# Estimates from a network trained on simulations for real and hypothetical materials (not first-principles results)

ScPdLa2O6 (C2/m); ML-DFT-HSE06; optical permittivity ε_opt: 5.09
BaSr2(O2)3 (P63/mmc); ML-DFT-r2SCAN; optical permittivity ε_opt: 3.19
BL CuBiP2Se6 (SG #148); ML-r2SCAN+rVV10 (remark: this method failed a lab check); work of separation: 0.271 J/m^2
Ti5Si3 contact on β-Ga2O3 (-201); ML-r2SCAN with HSE06 band edges (remark: this method failed a lab check); n-type Schottky barrier height: -0.23 eV
AuLaCaGe (F-43m); ML-DFT-r2SCAN; rigidity modulus: 27.5 GPa
CrW4V5 (P4/mmm); ML-DFT-r2SCAN; formation energy: -0.04 eV/atom
GdV7Sn3BW2O32 (Cc), interstitial Gd; ML-r2SCAN with HSE06 band edges (remark: further charges may be stable); E(+1/0) - E_VBM: 1.68 eV
Ti2BeCaO6 (Pmc2_1); ML-DFT-r2SCAN (remark: without LO-TO splitting); highest Γ-point phonon frequency: 908 cm^-1
Sc3PS3 (Pm-3m); ML-r2SCAN+rVV10; bulk modulus B: 95 GPa
interface between Rh (111) and KCl (001); ML-r2SCAN+rVV10 (remark: this method failed a lab check); work of separation: 0.52 J/m^2
PuCs3Br6 (R3m); ML-r2SCAN+U+rVV10; valence-band hole effective mass: 28.3 m_e
RbTaN2 (Pbca), (101) surface; ML-DFT-r2SCAN; surface energy per unit area: 1.33 J/m^2
SnInNb6(321) (Pm-3); ML-DFT-r2SCAN; surface energy per unit area: 2.05 J/m^2
amorphous Si76Ti24 oxide; an ML model of a learned potential; density ρ: 2.42 g/cm^3
YGdO2Se (P3m1); ML-DFT-r2SCAN; formation energy: -3.39 eV/atom
GaInBaO4(001) (P2/m); ML-DFT-r2SCAN; ionisation energy: 3.80 eV
CrAlZnO4 (Imma), at 300 kelvin; ML-r2SCAN+U; lattice thermal conductivity κl in the absence of isotopic disorder: 35 W/mK
CaLa2MgIr (P4/mmm); ML-DFT-r2SCAN; Drude plasma frequency: 3.14 eV
interface between Ag (111) and Si-terminated La2SiO5 (010); ML-r2SCAN+rVV10 (remark: this method failed a lab check); work of separation: 0.64 J/m^2
GaScBi2O6 (P2_1/c); ML-r2SCANh; optical permittivity ε_opt: 5.79
AlSN4 (P21/c), neutral Al vacancy, Al-rich; ML-DFT-r2SCAN; energy of formation: 6.30 eV
AgIr on an amorphous HfO2 substrate; ML-DFT-r2SCAN (remark: a learned potential made the glass); work of separation with slabs frozen at the interface geometry: 0.73 J/m^2
amorphous Hf82Ta13Si5 oxide; ML-DFT-r2SCAN (remark: a learned potential made the glass); zero-frequency dielectric constant: 18.2
ZrGeO4 (001) [I4_1/a]/PtS (101) [P4_2/mmc] interface; ML-r2SCAN+rVV10 with HSE06 band edges; VBO (ZrGeO4 − PtS): -3.20 eV
CuNbO3 (110) [C2/m]/Si (110) [Fd-3m] interface; ML-r2SCAN+rVV10 with HSE06 band edges; VBO (CuNbO3 − Si): -1.14 eV
a-Ge11As16Se28S45 (at.%); ML-r2SCAN+rVV10 (remark: a learned potential made the glass); energy of formation: -0.09 eV/atom
Ga2SiS(102) (I-42d), from the bulk band edges; ML-r2SCAN+rVV10; ionisation energy: 5.37 eV
amorphous Si0.9Al0.1O1.19N0.51 on GaN; ML-r2SCAN with hybrid band edges (remark: a learned potential made the glass; this method failed a lab check); conduction band offset (barrier for electrons): 3.38 eV
amorphous Nb0.9Ta0.1S2.5 in contact with GaN; ML-r2SCAN with hybrid band edges (remark: a learned potential made the glass; this method failed a lab check); conduction band offset (barrier for electrons): 0.85 eV
Cu host with Br solute at T = 550 K; ML-DFT-r2SCAN; ΔG_seg (bulk → GB): -1.14 eV
Cu2Sc3Ge4 (C2/m), neutral vacancy on the Sc sublattice, μ_Sc at the Sc-rich limit; ML-DFT-r2SCAN; energy of formation: 3.14 eV
NdKAs2S7 (P2_1/c); ML-r2SCAN+rVV10; bulk modulus B: 23.6 GPa